Neural-network predictions (not calculations)

We ran ML-r²SCAN+rVV10 with HSE06 band edges on a Sc-on-Ag antisite defect (Sc_Ag) in AgScSe2 (R-3m, No. 166) (remark: further charges may be stable) and found that its E(0/1+) - E_VBM is 1.33 eV.

When a Cu self-interstitial (Cu_i) in K4Cu2Te2S (P-1, No. 2) is calculated with ML-HSE06 (remark: further charges may be stable), the E(0/1+) - E_VBM is 1.67 eV.

We ran ML-HSE06 on a Br-for-Se substitution (Br_Se) in GeAsSe (Pnna, No. 52) (remark: further charges may be stable) and found that its E(0/1+) - E_VBM is 1.59 eV.

We ran ML-HSE06 on an As-on-Zn antisite defect (As_Zn) in ZnGeAs2 (I-42d, No. 122) (remark: further charges may be stable) and found that its E(0/1+) - E_VBM is 0.92 eV.

We ran ML-HSE06 on a Ca-for-Li substitution (Ca_Li) in Li3BN2 (P2_1/c, No. 14) (remark: further charges may be stable) and found that its E(0/1+) - E_VBM is 4.03 eV.

We ran ML-HSE06 on Na on Te's site in Na3CuTe2 (Ibam) (remark: further charges may be stable) and found that its E(0/1+) - E_VBM is 1.47 eV.

We ran ML-r²SCAN with HSE06 band edges on a Zr-for-Y substitution (Zr_Y) in YScO2Se (P2_1/m, No. 11) (remark: further charges may be stable) and found that its E(0/1+) - E_VBM is 2.72 eV.

We ran ML-HSE06 on a F-for-O substitution (F_O) in Be4V2O9 (P2_1, No. 4) (remark: further charges may be stable) and found that its E(0/1+) - E_VBM is 2.63 eV.